Machine-learning estimates, not calculations

Task: estimate the ML-predicted r2SCAN+rVV10 result for a HoHg (110)/CaS (100) junction (remark: this method failed a lab check: work of separation).
Answer: work of separation 0.88 J/m²

Task: estimate the ML-predicted r2SCAN+rVV10 result for R-3m MoB2(01-12) on R-3m Ba2NF(0001) (remark: this method failed a lab check: work of separation).
Answer: work of separation 1.25 J/m²

Q: What does ML-predicted r2SCAN+rVV10 give for a Bi4Se3 (0001)/TaC (100) junction?
A: The work of separation is 0.78 J/m².

Q: What does ML-predicted r2SCAN+rVV10 give for I-42d CuAlTe2(103) on Fm-3m Li2Se(110)?
A: The work of separation is 0.33 J/m².

Task: estimate the ML-predicted r2SCAN+rVV10 result for R-3m RbTmS2(10-14) on P-3m1 CaCd2As2(10-11).
Answer: work of separation 0.68 J/m²

Task: estimate the ML-predicted r2SCAN+rVV10 result for a Ta2C (10-10)/Mo3Al2C (100) junction.
Answer: work of separation 5.81 J/m²

Q: What does ML-predicted r2SCAN+rVV10 give for a V2GaC (10-10)/YPt3 (110) junction?
A: The work of separation is 3.15 J/m².

Q: What does ML-predicted r2SCAN+rVV10 give for Ca(001) on S-ended Ti2SC(0001) (211 MAX structure) (remark: this method has passed no lab check, and failed one on pairs that react)?
A: The work of separation is 2.67 J/m².

Q: What does ML-predicted r2SCAN+rVV10 give for the interface between Be (0001) and Na2O (110) (antifluorite structure) (remark: this method failed a lab check: a work of adhesion's change between two substrates)?
A: The work of separation is 1.44 J/m².

Task: estimate the ML-predicted r2SCAN+rVV10 result for a Rb2CaH4 (001)/PtGeSe (100) junction.
Answer: work of separation 0.69 J/m²

Task: estimate the ML-predicted r2SCAN+rVV10 result for P63/mmc Lu(10-11) on P63/mmc MoTe2(0001) (remark: this method failed a lab check: work of separation).
Answer: work of separation 1.72 J/m²

Q: What does ML-predicted r2SCAN+rVV10 give for Pm-3m AuZn(110) on Fm-3m NaI(100) (remark: this method failed a lab check: work of separation)?
A: The work of separation is 0.41 J/m².

Task: estimate the ML-predicted r2SCAN+rVV10 result for a Sr3SnO (100)/Y2Si2O7 (110) junction (remark: this method failed a lab check: work of separation).
Answer: work of separation 1.02 J/m²

Task: estimate the ML-predicted r2SCAN+rVV10 result for Cmcm HfSi2(021) on Pnma TiSi(210).
Answer: work of separation 2.44 J/m²

Q: What does ML-predicted r2SCAN+rVV10 give for a LaYO3 (100)/LaScO3 (001) junction?
A: The work of separation is 2.66 J/m².

Task: estimate the ML-predicted r2SCAN+rVV10 result for an In (101)/Nb (111) junction.
Answer: work of separation 2.92 J/m²

Task: estimate the ML-predicted r2SCAN+rVV10 result for P63/mmc LiO(0001) on P-3m1 TiS2(0001).
Answer: work of separation 0.76 J/m²

Task: estimate the ML-predicted r2SCAN+rVV10 result for the interface between Ir (111) and TeO2 (101) (paratellurite structure) (remark: this method failed a lab check: a work of adhesion's change between two substrates).
Answer: work of separation 0.87 J/m²

Task: estimate the ML-predicted r2SCAN+rVV10 result for a Ni3S2 (10-11)/TaAs (001) junction.
Answer: work of separation 3.48 J/m²

Task: estimate the ML-predicted r2SCAN+rVV10 result for a Ni2In3 (10-10)/ErMg (100) junction.
Answer: work of separation 2.87 J/m²

Task: estimate the ML-predicted r2SCAN+rVV10 result for a ZrSi2 (001)/Mn2Au (001) junction.
Answer: work of separation 2.8 J/m²

Q: What does ML-predicted r2SCAN+rVV10 give for a Ta2C (01-11)/InTe (100) junction?
A: The work of separation is 1.87 J/m².

Task: estimate the ML-predicted r2SCAN+rVV10 result for a CaHBr (001)/Ta2O5 (110) junction.
Answer: work of separation 0.31 J/m²

Q: What does ML-predicted r2SCAN+rVV10 give for a Pt2Si (100)/Bi2OS2 (001) junction (remark: this method failed a lab check: work of separation)?
A: The work of separation is 0.82 J/m².